Estimates for ideal, clean interfaces

## Ag(111) on CaTiO3(001) (orthorhombic perovskite structure)
surrogate r2SCAN+rVV10 results
remark: this method failed a lab check: a work of adhesion's change between two substrates
ideal work of separation: 0.69 J/m^2

## monoclinic Pd5B2(100)/ferroelectric orthorhombic HfO2(210) stack
surrogate r2SCAN+rVV10 results
remark: this method failed a lab check: work of separation
ideal work of separation: 1.4 J/m^2